Surrogate-model predictions

P63/mmc Ti2GaC(0001) on Pnma Sr2Si(001)
functional: estimated r²SCAN+rVV10
remark: this method failed a lab check: work of separation
work of separation (WoS): 1.9 J m-2

Immm K<sub>2</sub>PtS<sub>2</sub>(011) on a Pmc2<sub>1</sub> InGaN<sub>2</sub>(100) [wurtzite (11-20)] substrate
functional: estimated r²SCAN+rVV10
work of separation (WoS): 0.7 J m-2

Pm-3m TbHg(100) on a P4/mbm V<sub>3</sub>B<sub>2</sub>(100) substrate
functional: estimated r²SCAN+rVV10
work of separation (WoS): 3.7 J m-2

P4/mcc NbTe<sub>4</sub>(100) on an I-42m Zr<sub>3</sub>GeO<sub>8</sub>(101) substrate
functional: estimated r²SCAN+rVV10
remark: this method failed a lab check: work of separation
work of separation (WoS): 0.6 J m-2

P4/mmm MnGa(001) on a Pm-3m TiIr<sub>3</sub>(111) substrate
functional: estimated r²SCAN+rVV10
work of separation (WoS): 4.7 J m-2

P6/mmm TaB<sub>2</sub>(0001) on an I4/mcm Hf<sub>2</sub>Si(211) substrate
functional: estimated r²SCAN+rVV10
work of separation (WoS): 4.8 J m-2

Fm-3m CsF(110) on a F-43m LiAlSi(110) substrate
functional: estimated r²SCAN+rVV10
work of separation (WoS): 0.8 J m-2

Pmmn RuB<sub>2</sub>(100) on a Pmmn Cu<sub>3</sub>Al(021) substrate
functional: estimated r²SCAN+rVV10
work of separation (WoS): 3 J m-2